Task: estimate the ML-DFT-r2SCAN result for monoclinic Al4 In4 Mg1 O16 Zn3 (P2/m, no. 10).
Answer: bulk modulus 175 GPa